Learned estimates of DFT results for possibly hypothetical materials (not simulated directly)

When Sc2AlGaAs4 (space group P2) is calculated with ML-r²SCAN, the static relative permittivity is 17.5.

We ran ML-r2SCAN+rVV10 on orthorhombic intermetallic Mg6Fe3NiBi5 (space group Cmcm) and found that its B0 is 55 GPa.

When Sr2Pt2GaSn3 (space group Cm) is calculated with ML-r²SCAN, the plasma frequency ωp is 4.07 eV.

When MgCaTe2 (space group P-4m2) is calculated with ML-r2SCAN and r2SCAN+rVV10, the optical dielectric constant is 4.50.

We ran ML-r2SCAN with hybrid band edges on a film of amorphous Dy0.7Ti0.3O1.65 on 1L-WS2 (remark: a learned potential made the glass; this method failed a lab check; 4f levels left out) and found that its electron barrier from the semiconductor into the insulator is 2.48 eV.

When amorphous Si61Ir39 oxynitride with 43% N is calculated with ML-r2SCAN+rVV10 (remark: a learned potential made the glass), the mass per unit volume is 5.45 g cm⁻³.

When cubic MgBaLiCsF6 (space group F-43m) is calculated with ML-r²SCAN, the average LTC at 300 K excluding isotope scattering, from r2SCAN Boltzmann transport calculations is 1.99 W/m·K.

We ran ML-r²SCAN on Sb as a dilute alloying solute in hexagonal titanium (space group P6_3/mmc) and found that its solution enthalpy referenced to the pure solute element is -1.33 eV.

When substitutional Dy on the Ca site in orthorhombic Ag2CaSiSe4 (space group I222) (under the most favorable growth conditions for the defect) is calculated with ML-r2SCAN+rVV10 with HSE06 band edges (remark: further charges may be stable), the defect formation energy E^f for a mid-gap Fermi level is 1.16 eV.

When 1L-ZrNCl supported on ZrC(100) is calculated with ML-r2SCAN+rVV10 with HSE06 band edges (remark: this method failed a lab check), the n-type barrier height is 0.05 eV.

When amorphous Ga66Al29La5 oxide is calculated with an ML model of a learned potential, the density (d) is 4.08 g cm⁻³.

When TlLi2CuBr8 (space group P2/m) is calculated with ML-HSE, the estimated E_gap is 0.94 eV.

When amorphous Co64Si19Sc17 oxide is calculated with ML-r2SCAN+rVV10 (remark: a learned potential made the glass), the ΔE_form is -2.38 eV/atom.

We ran ML-r²SCAN on Hg4NiAu4 (space group C2/c) and found that its estimated E_gap is 0.00 eV.

We ran ML-r²SCAN on a neutral S vacancy in KZr4S8 (space group I4/m) (S-rich) and found that its E_f is 3.66 eV.

We ran ML-r2SCAN with hybrid band edges on amorphous La0.6Be0.4S1.3 on GaSb (remark: a learned potential made the glass; this method failed a lab check) and found that its electron barrier from the semiconductor into the insulator is 1.65 eV.

When monoclinic barium dysprosium niobate (space group P2_1/c) is calculated with ML-r²SCAN (remark: without LO-TO splitting), the top zone-centre optical mode is 804 1/cm.

We ran ML-GGA-PBEsol on hexagonal intermetallic ZrNi2Sn (space group P6_3/mmc) and found that its electron-phonon resistivity at 300 K is 37.7 micro-ohm cm.

When monoclinic C4H5CuN2S3 (space group P2_1/c) is calculated with ML-r2SCAN+rVV10, the hole effective mass is 4.6 m₀.

When monoclinic calcium mercury oxide CaHg3O2 (space group C2/m) is calculated with ML-r²SCAN, the hole effective mass is 0.83 m₀.

We ran ML-r²SCAN on a largely disordered ZnZr gate electrode on amorphous ZrO2 (remark: a learned potential made the glass; this method failed a lab check) and found that its effective gate work function φm,eff is 3.65 eV.

We ran ML-r²SCAN on monoclinic trizinc bis(orthophosphate) (space group C2/c) and found that its optical dielectric constant is 2.70.

When tetragonal ordered BaNa2Mg1.6Cd2.4 (space group P-4m2) is calculated with ML-r²SCAN, the modulus of rigidity is 9.7 GPa.

When trigonal potassium radium selenide K2RaSe2(0001) (space group P-3m1) is calculated with ML-r²SCAN, the surface energy γ is 0.19 J/m^2.

We ran ML-HSE on a Se antisite on the W site in hexagonal WSeO (space group P-6m2) (remark: further charges may be stable) and found that its (+1/0) level relative to the valence band maximum is 0.38 eV.

We ran ML-r2SCAN with HSE06 band edges on substitutional Nb on the Hf site in monoclinic HfSi2O6 (space group C2/c) (remark: further charges may be stable) and found that its (+1/0) level relative to the valence band maximum is 3.96 eV.

We ran ML-r²SCAN on trigonal Y4Mg14BRu3 (space group P3m1) and found that its average linear thermal expansion coefficient at 300 K is 14.1 10⁻⁶/K.

When substitutional La on the Ba site in monoclinic barium tungsten oxide BaW3O10 (space group P2_1/c) is calculated with ML-HSE (remark: further charges may be stable), the (+1/0) level relative to the valence band maximum is 3.73 eV.

When monoclinic potassium bismuth titanium oxide KBiTiO4 (space group P2_1/c) is calculated with ML-r²SCAN, the electron effective mass is 1.54 m₀.

When a neutral missing O atom in monoclinic PtCu2Y2Sr3O10 (space group C2/m) (in the oxygen-rich limit) is calculated with ML-r²SCAN, the E_f is 2.77 eV.

We ran ML-r²SCAN on monoclinic intermetallic HfYNiSn2 (space group C2/m) and found that its plasma frequency ωp is 2.73 eV.

We ran ML-r²SCAN on monoclinic Pd4Ir5AlTa7Mg3(001) (space group Cm) and found that its surface energy γ is 1.56 J/m^2.